Worth remembering: UAg has an ML-estimated formation enthalpy of 0.12 eV/atom.